# Neural-network predictions (not simulated directly)

When Y$_2$AgAu$_4$Al$_3$ [P$\bar{4}$m2] is calculated with ML-r²SCAN, the energy of formation is -0.67 eV/atom.
We ran ML-HSE06 + SOC on the ZnTe/Hg$_{0.3125}$Cd$_{0.6875}$S$_{0.625}$Se$_{0.375}$ heterojunction grown on Ge$_{0.90625}$Sn$_{0.09375}$(110) (remark: this method failed a lab check) and found that its hole barrier from the first layer into the second is 1.00 eV.
We ran ML-r2SCAN+D3 on amorphous Ga13S87 (remark: a learned potential made the glass) and found that its formation energy is -0.12 eV/atom.
We ran ML-HSE06 + SOC on Cd0.125Zn0.875O/In0.1875Ga0.8125N on Al0.1875Ga0.8125N(0001) (remark: this method failed a lab check) and found that its electron barrier from the first layer into the second is 0.15 eV.
We ran ML-r2SCAN+rVV10 on cubic InSb(110) on top of rhombohedral Sr$_3$P$_2$O$_8$(01$\bar{1}$2), lattice match 2 (remark: this method failed a lab check) and found that its work of separation is 0.45 J/m².
When Ho$_8$Ru$_8$O$_{27}$ [P$\bar{4}$m2] is calculated with ML-r²SCAN, the bulk modulus is 201 GPa.
When the monoclinic HfO$_2$(11$\bar{1}$)/trigonal La$_2$O$_2$Se(0001) heterojunction, lattice match 2 is calculated with ML-r2SCAN+rVV10 with HSE06 band edges, the valence offset (film less substrate) is -1.66 eV.
We ran ML-r2SCAN+rVV10 with HSE06 band edges on the orthorhombic GaO$_2$H(100)/cubic KCl(100) heterojunction and found that its valence offset (film less substrate) is -0.88 eV.